1. interface of Al0.5625Ga0.4375As0.6875P0.3125 with Zn0.75Cd0.25S0.4375Se0.5625, coherently strained to (001)-oriented GaAs: ML-HSE06 + spin-orbit coupling (remark: this method failed a lab check) electron barrier from the first layer into the second -0.39 eV